Estimates for ideal, clean interfaces

Calculations on P-421m BaSe3(101) on R-3c TeO3(0001) with surrogate r²SCAN+rVV10 yield an ideal work of separation of 1.82 J m-2.

Calculations on MgBr2 (0001) with a RhSi (111) overlayer with surrogate r²SCAN+rVV10 (remark: this method failed a lab check: work of separation) yield an ideal work of separation of 0.63 J m-2.

Calculations on W5Si3 (110) with a Fe (110) overlayer with surrogate r²SCAN+rVV10 yield an ideal work of separation of 4.67 J m-2.

Calculations on P-6m2 TaN(10-10) on P4/nmm SrHBr(001) with surrogate r²SCAN+rVV10 (remark: this method failed a lab check: work of separation) yield an ideal work of separation of 0.31 J m-2.

Calculations on the Rh (111)/NiGe (111) interface with surrogate r²SCAN+rVV10 (remark: this method has passed no lab check, and failed one on pairs that react) yield an ideal work of separation of 3.91 J m-2.

With surrogate r²SCAN+rVV10, we obtain for the Ba (110)/OsB2 (210) interface (remark: this method has passed no lab check, and failed one on pairs that react) an ideal work of separation of 2.12 J m-2.

Calculations on I4/mcm Ta2Si(211) on Cmcm HfTe5(010) with surrogate r²SCAN+rVV10 yield an ideal work of separation of 1.22 J m-2.

Calculations on MgCu2 (110) with a PrPt2 (110) overlayer with surrogate r²SCAN+rVV10 yield an ideal work of separation of 3.11 J m-2.

Calculations on CsN3 (110) with a WTe2 (001) overlayer with surrogate r²SCAN+rVV10 (remark: this method failed a lab check: work of separation) yield an ideal work of separation of 0.12 J m-2.

Calculations on Pm (0001) with a LaSn3 (111) overlayer with surrogate r²SCAN+rVV10 yield an ideal work of separation of 2.14 J m-2.

Calculations on HgCdO2 (11-1) with a cubic CdSe (110) overlayer with surrogate r²SCAN+rVV10 yield an ideal work of separation of 0.55 J m-2.

With surrogate r²SCAN+rVV10, we obtain for Sr4P2O (001) with a W5Si3 (100) overlayer (remark: this method failed a lab check: work of separation) an ideal work of separation of 1.7 J m-2.

Calculations on Zr2Ni (101) with a 1T'-MoTe2 (001) overlayer with surrogate r²SCAN+rVV10 yield an ideal work of separation of 1.68 J m-2.

With surrogate r²SCAN+rVV10, we obtain for BaSnO3 (100) with a LaP (100) overlayer an ideal work of separation of 2.57 J m-2.

Calculations on Si2CN4 (100) with a LiAlGe (110) overlayer with surrogate r²SCAN+rVV10 yield an ideal work of separation of 1.31 J m-2.

With surrogate r²SCAN+rVV10, we obtain for Co2MnGe (110) with a HfRu (100) overlayer an ideal work of separation of 4.42 J m-2.

Calculations on Fm-3m Co(110) on Pm-3m CuAu3(111) with surrogate r²SCAN+rVV10 yield an ideal work of separation of 3.33 J m-2.

With surrogate r²SCAN+rVV10, we obtain for FeSe2 (001) with a Cu (110) overlayer (remark: this method failed a lab check: work of separation) an ideal work of separation of 1.88 J m-2.

With surrogate r²SCAN+rVV10, we obtain for NiSb2 (010) with an InTe (110) overlayer an ideal work of separation of 0.78 J m-2.

With surrogate r²SCAN+rVV10, we obtain for La2Zr2O7 (110) with a TiTc (110) overlayer (remark: this method failed a lab check: work of separation) an ideal work of separation of 1.32 J m-2.

Calculations on I-42d AgGaS2(101) on Fm-3m ThO2(110) with surrogate r²SCAN+rVV10 yield an ideal work of separation of 0.88 J m-2.

With surrogate r²SCAN+rVV10, we obtain for Pbcn V2C(010) on Pnma Pd3B(110) an ideal work of separation of 4.19 J m-2.

With surrogate r²SCAN+rVV10, we obtain for the Al (001)/diamond-structured C (001) interface (remark: this method failed its lab check) an ideal work of separation of 2.72 J m-2.

With surrogate r²SCAN+rVV10, we obtain for Y2Ti2O7 (110) with a SmRh (110) overlayer (remark: this method failed a lab check: work of separation) an ideal work of separation of 1.67 J m-2.

With surrogate r²SCAN+rVV10, we obtain for NbSe2 (0001) with a ScAl3 (110) overlayer an ideal work of separation of 1.64 J m-2.

With surrogate r²SCAN+rVV10, we obtain for the Au (111)/BiOCl (001) interface (remark: this method failed a lab check: a work of adhesion's change between two substrates) an ideal work of separation of 0.42 J m-2.

With surrogate r²SCAN+rVV10, we obtain for Fm-3m Be2C(111) on P63/mmc InSe(0001) an ideal work of separation of 0.32 J m-2.

Calculations on Fe2O3 (10-11) with a Li2ZrF6 (10-10) overlayer with surrogate r²SCAN+rVV10 yield an ideal work of separation of 0.95 J m-2.

With surrogate r²SCAN+rVV10, we obtain for PdHg (110) with a NdGa2 (0001) overlayer an ideal work of separation of 2.5 J m-2.

With surrogate r²SCAN+rVV10, we obtain for CuAu3 (100) with a CuAu (110) overlayer an ideal work of separation of 2.86 J m-2.

With surrogate r²SCAN+rVV10, we obtain for SrY2O4 (001) with a KH (110) overlayer an ideal work of separation of 0.69 J m-2.

Calculations on Ba3MgNb2O9 (10-12) with a TaN (10-10) (P-6m2) overlayer with surrogate r²SCAN+rVV10 (remark: this method failed a lab check: work of separation) yield an ideal work of separation of 1.26 J m-2.